These calculated values have been blurred a little, so none is exact

| Formula | Symmetry | System | Functional | Remark | Result |
|---|---|---|---|---|---|
| LiTaO3 | R3c | H migration by the interstitial mechanism, rhombohedral, charge +1 | approximate r2SCAN | - | rate-limiting migration barrier (along [1 -1 -1]) 0.72 eV |
| zinc-blende CdTe | F-43m | Cl_Te-Ga_Cd complex | approximate HSE06 | - | energy lowering upon pairing, Cl_Te(+1) + Ga_Cd(+1) → Cl_Te–Ga_Cd(+2) -0.67 eV |
| GaAs | F-43m | La migration by the interstitial mechanism, zinc-blende, charge +3 | approximate r2SCAN | - | hopping barrier for long-range diffusion (in all three dimensions) 1.13 eV |
| Ag | - | vacancy-assisted Ru on Ag sites (with V_Ag), fcc | approximate r2SCAN | - | migration energy (in all three dimensions) 1.15 eV |
| baddeleyite-type HfO2 | - | fluorine in place of one oxygen atom | approximate HSE06 | - | position of the 0/-1 level above the VBM 5.89 eV |
| α-Al2O3 | - | nearest-neighbor pair of a Zr_Al substitution and Hf on the Al site | approximate HSE06 | - | thermodynamic +1/0 level above the valence band 5.93 eV |
| rutile GeO2 | - | interstitially diffusing P carrying total charge +3 | approximate r2SCAN | - | migration barrier (in all three dimensions) 3.36 eV |
| zinc-blende BAs | - | As on B's site next to C on As's site | approximate HSE06 | As_B–C_As(0) can rearrange into a lower defect; As_B–C_As can rearrange into a lower defect | E_B (neutral) 3.33 eV |
| monoclinic ZrO2 | - | complex of a Ge_Zr substitution and substitutional titanium on the zirconium sublattice | approximate HSE06 | - | binding energy with pair and constituents neutral 0.1 eV |
| SiGe, ordered as zinc blende (the real alloy is random) | - | Ge vacancy and Sn substituting for Ge on neighbouring sites | approximate HSE06 | Sn_Ge–v_Ge(0) can rearrange into a lower defect; Sn_Ge(0) can rearrange into a lower defect; v_Ge(0) can rearrange into a lower defect | binding energy associated with Sn_Ge(0) + v_Ge(0) → Sn_Ge–v_Ge(0) 0.38 eV |
| Ni | - | Ag substituting Ni and migrating via a Ni vacancy, fcc | approximate r2SCAN | - | long-range migration barrier (in all three dimensions) 1.33 eV |
| 2H-MoS2 | P63/mmc | complex of a Nb atom occupying a Mo site and a missing Mo atom | approximate HSE06 | - | 0/-1 ionization level above the VBM -0.04 eV |
| diamond-cubic Ge | Fd-3m | N-on-Ge substitution adjacent to the B-on-Ge substitution | approximate HSE06 | - | binding energy with pair and constituents neutral 0.84 eV |
| ordered crystalline indium gallium zinc oxide | - | interstitial vanadium diffusion, charge state +4, unpaired electrons: 1 | approximate r2SCAN meta-GGA | In r2SCAN a form with the displaced host atom further from the guest, or the host further rearranged, lies up to 0.4 eV below the lowest compact form | ΔEm ([0 1 0] direction) 0.76 eV |
| BN | F-43m | S on N's site next to Si on B's site | approximate HSE06 | - | binding energy (positive if they attract) (Fermi level at mid-gap) -1.68 eV |
| 4H-SiC | - | substitutional oxygen on the carbon sublattice next to a vacant carbon site | approximate HSE06 | - | energy released by the reaction O_C(0) + v_C(0) → O_C–v_C(0) 2.7 eV |